Formula  Functional  Remark  Formation energy per atom (E_form) [eV/atom]
amorphous Hf56Si25Y19 oxide  ML-r2SCAN+rVV10  a learned potential made the glass  -3.56
a-Zn–Ga–Hf–O (33.3 at.% Zn, 10.6 at.% Ga, 2.3 at.% Hf and 53.8 at.% O)  ML-r2SCAN+rVV10  a learned potential made the glass  -1.82
ZrIrCa metallic glass (atomic ratio Zr:Ir:Ca = 71:20:9)  ML-r²SCAN  a learned potential made the glass  -0.28
a-GeSbPTe (atomic ratio Ge:Sb:P:Te = 14:26:9:51)  ML-r2SCAN+rVV10  a learned potential made the glass  0.05
a-Si–Hf–Ti–Zr–O (17.3 at.% Si, 7.3 at.% Hf, 5.7 at.% Ti, 3 at.% Zr and 66.7 at.% O)  ML-r2SCAN+rVV10  a learned potential made the glass  -3.23
amorphous Ti55Nb40Y5 oxide  ML-r2SCAN+rVV10  a learned potential made the glass  -3.13
a-InTeSe (atomic ratio In:Te:Se = 3:27:70)  ML-r2SCAN+rVV10  a learned potential made the glass  0.06
a-Na3Sb2Se5  ML-r2SCAN+rVV10  a learned potential made the glass  -0.47
amorphous In55Zn20Te25  ML-r2SCAN+rVV10  a learned potential made the glass  -0.09
amorphous Fe38Co25P28Si9  ML-r²SCAN  a learned potential made the glass  -0.21
a-Bi–Nb–Ti–Zr–O (22.9 at.% Bi, 8.2 at.% Nb, 2.9 at.% Ti, 1.8 at.% Zr and 64.2 at.% O)  ML-r2SCAN+rVV10  a learned potential made the glass  -2.07
a-Ge–Zr–Ta–O (16.1 at.% Ge, 8.7 at.% Zr, 7.4 at.% Ta and 67.9 at.% O)  ML-r2SCAN+rVV10  a learned potential made the glass  -2.54
a-PSe (atomic ratio P:Se = 45:55)  ML-r2SCAN+rVV10  a learned potential made the glass  0.01
a-In–Si–Ga–O (22.6 at.% In, 11.7 at.% Si, 3.4 at.% Ga and 62.3 at.% O)  ML-r2SCAN+rVV10  a learned potential made the glass  -2.20
a-Zr–Ta–Lu–O (20.7 at.% Zr, 8.7 at.% Ta, 2.9 at.% Lu and 67.6 at.% O)  ML-r2SCAN+rVV10  a learned potential made the glass  -3.50
a-GeTeSe (atomic ratio Ge:Te:Se = 15:75:10)  ML-r2SCAN+rVV10  a learned potential made the glass  0.06